Neural-network predictions for materials that may not exist.

1. BaTiTeO₆ (P312): ML-r2SCAN meta-GGA maximum clamped-film piezoelectric constant e31,f 0.165 C m⁻²
2. silicon monosulfide (Cmc2₁): ML-r2SCAN+rVV10 and r2SCAN maximum clamped-film piezoelectric constant e31,f 0.187 C m⁻²
3. Ag₂CdSiTe₃S (Cm): ML-r2SCAN+rVV10 and r2SCAN maximum clamped-film piezoelectric constant e31,f 0.286 C m⁻²
4. Ca₂WO₅ (C2): ML-r2SCAN meta-GGA maximum clamped-film piezoelectric constant e31,f 0.82 C m⁻²
5. diphosphorus trioxide (P2₁): ML-r2SCAN+rVV10 and r2SCAN maximum clamped-film piezoelectric constant e31,f 0.215 C m⁻²
6. Ba₂LiPO₄ (Cmc2₁): ML-r2SCAN meta-GGA maximum clamped-film piezoelectric constant e31,f 0.41 C m⁻²
7. Ag₂HgSI₂ (Cmc2₁): ML-r2SCAN+rVV10 and r2SCAN maximum clamped-film piezoelectric constant e31,f 0.270 C m⁻²
8. LiGaB₃O₆F (P2₁): ML-r2SCAN meta-GGA maximum clamped-film piezoelectric constant e31,f 0.324 C m⁻²
9. Sr₂BiInS₅ (Cmc2₁): ML-r2SCAN+rVV10 and r2SCAN maximum clamped-film piezoelectric constant e31,f 0.41 C m⁻²
10. CuVCr₄S₈ (F4̄3m): ML-r2SCAN and HSE06 maximum clamped-film piezoelectric constant e31,f 0.097 C m⁻²
11. MgSrP2O7 (C2): ML-r2SCAN+U and HSE06 maximum clamped-film piezoelectric constant e31,f 0.61 C m⁻²
12. CoZnNiTi3O9 (P3): ML-r2SCAN+U and HSE06 maximum clamped-film piezoelectric constant e31,f 0.179 C m⁻²
13. Be2Ga9P7O33 (R3m): ML-r2SCAN meta-GGA maximum clamped-film piezoelectric constant e31,f 0.230 C m⁻²
14. BaSc2Cl8 (C2): ML-r2SCAN meta-GGA maximum clamped-film piezoelectric constant e31,f 0.198 C m⁻²
15. ZnSF (P21): ML-r2SCAN and PBEsol+U maximum clamped-film piezoelectric constant e31,f 0.333 C m⁻²
16. Sr₃Mn₂Cu₃S₈ (R3): ML-r2SCAN+U and HSE06 maximum clamped-film piezoelectric constant e31,f 0.51 C m⁻²
17. LiSc₅S₈ (F4̄3m): ML-r2SCAN meta-GGA maximum clamped-film piezoelectric constant e31,f 0.063 C m⁻²
18. CsCaP₃Se₉ (P6̄c2): ML-r2SCAN meta-GGA maximum clamped-film piezoelectric constant e31,f 0.086 C m⁻²
19. Ba₂WO₅ (C2): ML-r2SCAN meta-GGA maximum clamped-film piezoelectric constant e31,f 0.80 C m⁻²
20. CaBi₂ZrS₆ (R3): ML-r2SCAN meta-GGA maximum clamped-film piezoelectric constant e31,f 1.70 C m⁻²
21. Ac₂Zr₂O₇ (Cmc2₁): ML-r2SCAN meta-GGA maximum clamped-film piezoelectric constant e31,f 2.28 C m⁻²
22. Bi₂AgGaS₅ (Cmc2₁): ML-r2SCAN meta-GGA maximum clamped-film piezoelectric constant e31,f 0.85 C m⁻²
23. Sr₂ScGaO₅ (Cmc2₁): ML-r2SCAN meta-GGA maximum clamped-film piezoelectric constant e31,f 0.52 C m⁻²
24. Hg2S3 (I41md): ML-r2SCAN+rVV10 and r2SCAN maximum clamped-film piezoelectric constant e31,f 0.56 C m⁻²